Estimates, from a fitted model

# ML-estimated bulk modulus B [GPa]
SnMn, 62
Nb2Cu4O9, 91
K2Ce(VO4)2, 47.1
MoSeO0.95S0.05, 67
AlBTa, 214
Ba0.25Sr0.75O1.968, 81
Eu0.7Se0.3Pd3B0.32, 135
MnH8I2O4, 19.4
Hf2Ga2N, 156
GdS0.404Br0.606O0.015, 51
B0.31C0.69N0.67, 17.5
FeZn6S8, 71
Zr3Ni4Bi4, 95
H5FeC3O5F, 27.6
Zr2Ni(AsO5)2, 110
LuLiPt2, 137
MnNbSiPt, 197
N3Bi, 40.6
Pd16Se7, 130
CsAlS2, 21.5
YPtAs, 121
Ca0.931Mg2.061Rh0.0002Al0.0078 (space group P63/mmc), 31.6
TmScGe, 79
KNd, 9.7